Estimated by a model fitted to DFT

Formula  Functional  Remark  W_sep [J/m²]
cubic SrS (100) covered by cubic NbO (100)  ML-estimated r2SCAN+rVV10  this method failed a lab check: work of separation  1.8
cubic BP (110) covered by orthorhombic perovskite GdGaO3 (001)  ML-estimated r2SCAN+rVV10  -  2.2
PbWO4 (001) (scheelite type) covered by Ca (111)  ML-estimated r2SCAN+rVV10  this method failed a lab check: a work of adhesion's change between two substrates  1.5
tetragonal TiH2 (101) covered by MgCu2-type ZrW2 (110)  ML-estimated r2SCAN+rVV10  -  3.2
trigonal SnS2 (0001) covered by hexagonal MoS2 (0001)  ML-estimated r2SCAN+rVV10  -  0.3
P41212 Ti5Si4(101) on F-43m InSb(110)  ML-estimated r2SCAN+rVV10  this method failed a lab check: work of separation  1.9
hexagonal Sc2O2S (0001) covered by face-centered cubic Rh (111)  ML-estimated r2SCAN+rVV10  this method failed a lab check: work of separation  1.3
hexagonal Ta2AlC (0001) covered by β-Co (100)  ML-estimated r2SCAN+rVV10  -  5.3
hcp Er (0001) covered by hexagonal Pt2B (0001)  ML-estimated r2SCAN+rVV10  -  4.6
tetragonal CuGaSe2 (110) covered by D0a Cu3Al (001)  ML-estimated r2SCAN+rVV10  this method failed a lab check: work of separation  1.1
Fm-3m TaC(100) on Fm-3m Ag(111)  ML-estimated r2SCAN+rVV10  -  1.7
rhombohedral RbSmSe2 (10-14) covered by β-BeO2H2 (001)  ML-estimated r2SCAN+rVV10  -  0.7
β-Co (111) covered by cubic V3Ge (111)  ML-estimated r2SCAN+rVV10  -  4.4
hexagonal NbAu2 (11-20) covered by tetragonal Ba2Nb5O9 (001)  ML-estimated r2SCAN+rVV10  -  1.7
rhombohedral Bi2Te2Se (0001) covered by orthorhombic Cu2SnTe3 (121)  ML-estimated r2SCAN+rVV10  this method failed a lab check: work of separation  0.3
rhombohedral RbSmS2 (0001) covered by trigonal SrZn2P2 (0001)  ML-estimated r2SCAN+rVV10  -  0.3
cubic InP (100) covered by hexagonal Re (0001)  ML-estimated r2SCAN+rVV10  this method failed a lab check: work of separation  3.2
body-centered cubic Na (111) covered by face-centered cubic Au (111)  ML-estimated r2SCAN+rVV10  -  1.6
NaCl-type KH (100) covered by tetragonal Sn (110)  ML-estimated r2SCAN+rVV10  this method failed a lab check: work of separation  0.4
orthorhombic CaZrO3 (010) covered by orthorhombic PtGe2 (110)  ML-estimated r2SCAN+rVV10  this method failed a lab check: work of separation  0.9
NiAs-type RhTe (10-10) covered by rhombohedral Bi (0001)  ML-estimated r2SCAN+rVV10  -  0.5
orthorhombic In4Se3 (010) covered by tetragonal AcOBr (001)  ML-estimated r2SCAN+rVV10  -  0.2
Fm-3m Cu(100) on P63mc PbI2(0001) [4H polytype]  ML-estimated r2SCAN+rVV10  this method failed a lab check: work of separation  0.4
1T-PtTe2 (0001) covered by full-Heusler Co2FeAl (111)  ML-estimated r2SCAN+rVV10  -  2.6
orthorhombic CsS (010) covered by rhombohedral Fe2O3 (0001)  ML-estimated r2SCAN+rVV10  -  1.1
CaMoO4 (001) (scheelite type) covered by Ce (111)  ML-estimated r2SCAN+rVV10  this method failed a lab check: a work of adhesion's change between two substrates  2.2
tetragonal AgGaSe2 (101) covered by tetragonal Cu2HgSiTe4 (001)  ML-estimated r2SCAN+rVV10  -  0.5
rhombohedral NaHoS2 (0001) covered by β-Co (111)  ML-estimated r2SCAN+rVV10  this method failed a lab check: work of separation  0.4
rhombohedral KErS2 (0001) covered by NaCl-type PaAs (100)  ML-estimated r2SCAN+rVV10  this method failed a lab check: work of separation  0.3
inverse perovskite Ti3InN (100) covered by hexagonal Sr (10-11)  ML-estimated r2SCAN+rVV10  -  1.4
W-terminated W2B (001) (CuAl2 type) covered by Tl (0001)  ML-estimated r2SCAN+rVV10  this method has passed no lab check, and failed one on pairs that react  2.2
Pnma CaTiO3(100) on F-43m GaN(110)  ML-estimated r2SCAN+rVV10  -  1.7